Estimates, from a fitted model

# ML-estimated mean atomic volume [Å^3]; ML-estimated tensile modulus [GPa]; ML-estimated enthalpy of formation from the elements [eV/atom]; ML-estimated bulk modulus [GPa]
F3H4I3N2Sn (space group C2/c) is 19.16, 16, -0.80, 12
Be13Fe is 8.16, 280, -0.07, 130
C5Ca3F2La2O15 is 11.93, 100, -2.72, 90
As5C3FO5 is 17.40, 23, -0.66, 15
Co2O7S2Te7 is 19.92, 43, -0.76, 31
Ba4CoF4S6Y2 is 21.9, 77, -2.87, 59
Al3S4 is 17.94, 120, -1.28, 90
Li0.072Na0.528Ba0.9Nb0.1Ti0.4O3 is 14.73, 90, -2.69, 73
As2Cu3K2O8Pb (space group Ibam) is 15.26, 59, -1.37, 51
CsF5PdSr is 18.73, 41, -2.91, 37
AsCaLiP2Y2 is 22.1, 110, -1.45, 62
Co2FeLiO5 is 9.57, 170, -1.63, 160
Gd4Hf5S22Si4 is 21.3, 74, -1.66, 60
LiMo4S16Sm2Tl is 23.5, 40, -0.94, 35
MnPbO2 is 15.59, 75, -1.56, 65
CsDyH2C2SeS9 is 22.8, 19, -0.56, 15
N2Ni5O12Se4 is 12.11, 110, -0.90, 80
HfO8P2Sr is 13.40, 110, -3.18, 70
Ag6KS4 is 21.3, 36, -0.33, 45
AlBr6Ca is 32.8, 15, -1.68, 13
BaGd2Se4 is 28.6, 68, -2.21, 54
AsCuY is 18.85, 140, -0.97, 90
Ba10NaGa5Se16S2 is 29.2, 51, -1.77, 37
CdTe4Yb2 is 33.6, 39, -1.18, 42
Ce2Br5 is 31.6, 31, -2.24, 25
SrH6Si6N4 (space group C2/c) is 14.10, 63, -0.43, 35
HC2I0.8Br0.2 is 18.33, 16, 0.18, 12
AlCaNbS5 is 21.6, 65, -1.45, 48
IrPd is 14.26, 310, 0.07, 270
NaCaBe2Au2O6F is 12.31, 100, -1.94, 80
AgBiOTe is 21.3, 54, -0.60, 67
Rh12Sn7Yb2 is 16.91, 160, -0.61, 160